InGaP2–a-Hf2La2O7 interface by ML-r2SCAN with hybrid band edges (remark: a learned potential made the glass; this method failed a lab check) → electron barrier 1.99 eV
amorphous Ba2Lu2O5 on GaN by ML-r2SCAN with hybrid band edges (remark: a learned potential made the glass; this method failed a lab check) → electron barrier 1.25 eV
GaN–a-Sr0.9Zr0.1O1.33N0.15 interface by ML-r2SCAN with hybrid band edges (remark: a learned potential made the glass; this method failed a lab check) → electron barrier 1.08 eV
ML MoTe2–a-Si0.8Be0.2O1.8 interface by ML-r2SCAN with hybrid band edges (remark: a learned potential made the glass; this method failed a lab check) → electron barrier 2.44 eV
InGaSb2–a-Si0.7Zr0.3O1.22N0.52 interface by ML-r2SCAN with hybrid band edges (remark: a learned potential made the glass; this method failed a lab check) → electron barrier 3.01 eV
InAs–a-Zr0.7Si0.3O2 interface by ML-r2SCAN with hybrid band edges (remark: a learned potential made the glass; this method failed a lab check) → electron barrier 3.38 eV
Si–a-Ti0.6La0.4O1.54N0.17 interface by ML-r2SCAN with hybrid band edges (remark: a learned potential made the glass; this method failed a lab check) → electron barrier 0.79 eV
GaN–a-Al0.8Tm0.2O0.91N0.39 interface by ML-r2SCAN with hybrid band edges (remark: a learned potential made the glass; this method failed a lab check; 4f levels left out) → electron barrier 1.74 eV
4H-SiC–a-Al0.5Zr0.5O1.27N0.32 interface by ML-r2SCAN with hybrid band edges (remark: a learned potential made the glass; this method failed a lab check) → electron barrier 0.30 eV
Ge–a-AlNdO3 interface by ML-r2SCAN with hybrid band edges (remark: a learned potential made the glass; this method failed a lab check; 4f levels left out) → electron barrier 2.87 eV
4H-SiC–a-Be2Ta2O7 interface by ML-r2SCAN with hybrid band edges (remark: a learned potential made the glass; this method failed a lab check) → electron barrier 0.54 eV
amorphous Pr2Zr2O7 on SiGe by ML-r2SCAN with hybrid band edges (remark: a learned potential made the glass; this method failed a lab check; 4f levels left out) → electron barrier 2.02 eV
amorphous Zn1O0.86N0.1 on InP by ML-r2SCAN with hybrid band edges (remark: a learned potential made the glass; this method failed a lab check) → electron barrier 0.06 eV
ML MoS2–a-B0.6Ba0.4O1.11N0.12 interface by ML-r2SCAN with hybrid band edges (remark: a learned potential made the glass; this method failed a lab check) → electron barrier 3.53 eV
GaN–a-Dy0.6Mg0.4O1.3 interface by ML-r2SCAN with hybrid band edges (remark: a learned potential made the glass; this method failed a lab check; 4f levels left out) → electron barrier 1.20 eV
Si–a-Zn0.6Ti0.4O1.4 interface by ML-r2SCAN with hybrid band edges (remark: a learned potential made the glass; this method failed a lab check) → electron barrier 0.48 eV